Approximate values from a learned model for real and hypothetical materials (not calculations)

Crystal	Space group	Case	Theory	Result
Ti₂AsGe₂	#166	-	ML-r2SCAN+rVV10	interband ε2 (5 eV) 12.6
SbAsOSeS	P21	-	ML-r2SCAN	vibrational free energy (1000 K) -394 meV/atom
Zr₃CuIr₂In₂Ga	#38	-	ML-r2SCAN	elastic constant (C11) 220 GPa
Zn₃GdAlO₆	#160	temperature: 300 K	ML-r2SCAN	four phonon percent of heat carrying phonons scattering 6.8